Compound, Space group, Case, Method, Remark, Result
MgO(100) with a Nb(110) overlayer, -, -, ML-r²SCAN+rVV10 with HSE06 band edges, this method failed a lab check, φ_Bp 4.15 eV
Mn3Ga8, C2/m, -, ML-r2SCAN, -, RMS Fermi velocity 4.28 ×10⁵ m/s
CoK2O2, P2_1/c, -, ML-r²SCAN+U shifted to the HSE06 gap, -, 589 nm refractive index 1.78
La4O4IF3, P4mm, -, ML-r2SCAN, -, density of states effective mass of holes 4.5 m_0
In4Pt2YSr, Amm2, -, ML-r2SCAN, -, speed of sound (longitudinal) 3.69 km s⁻¹
In6TlTa3Se3O15, P-3m1, at 300 K, ML-r2SCAN, -, wavenumber below which vibrational modes carry 50% of the heat current 46.6 1/cm
CrLu2SbO8, Cmmm, -, ML-r²SCAN+U, -, estimated ∂E_g/∂(ln V) -1.51 eV
In3FeZn2La3, P-62m, -, ML-r2SCAN, -, modulus of hydrostatic compression 59 GPa
Y2CaCo, Pnma, -, ML-r2SCAN, -, interband part of Im ε(ω) at a photon energy of 5 eV 3.67
AuNaCs2Cl6, Fm-3m, -, ML-r²SCAN+rVV10, -, formation enthalpy with spin-orbit coupling -1.63 eV per atom
Mg3N2, R-3c, -, ML-r²SCAN shifted to the HSE06 gap, -, α at 589 nm (direct transitions only) 0.2 per μm
Cd3AgRu, P21/m, -, ML-r2SCAN, -, interband part of Im ε(ω) at a photon energy of 0.5 eV 58
Ru5Nb2ScB2, Cmmm, -, ML-r2SCAN, -, interband part of Im ε(ω) at a photon energy of 1.5 eV 22.7
CaV3SiAg3O12, P-3, -, ML-r2SCAN, -, Poisson's ratio ν 0.372
Ag4MgN6H12, Fdd2, -, ML-r2SCAN, -, r2SCAN gap without SOC 1.73 eV
BaNa6Br8, Fm-3m, -, ML-r²SCAN + SOC, -, energy separation of the spin-split valence bands 0.00 meV
MoSc6Sb2, P-62m, -, ML-r2SCAN, -, product of resistivity and mean free path 79 ×10⁻¹⁶ Ω m²
ZnMgSeS, P3m1, Y atom occupying a Mg lattice site, "ML-r²SCAN, against HSE06's band edges", -, deepest defect level measured from the nearest band edge 0.352 eV
Sr2ScPd3As4, P-4m2, -, ML-r2SCAN, -, optical reflectivity R at 650 nm 34.3 %
GaPd3Mn2, P4/mmm, -, ML-r2SCAN, -, cohesive energy (E_coh) 4.17 eV per atom
Al4Gd2La2CaSrO14, P-1, -, ML-r2SCAN, -, Curie–Weiss temperature -7 K
Pt2Si, Immm, -, ML-r2SCAN, -, interband part of Im ε(ω) at a photon energy of 5 eV 8.20
TiO2(100) (rutile structure) covered by La(111), -, -, ML-r²SCAN+rVV10, -, interface spacing 1.33 Å
MoScAc2O6, P2_1/c, -, ML-r²SCAN+U, -, slope of E_g versus pressure -7 meV/GPa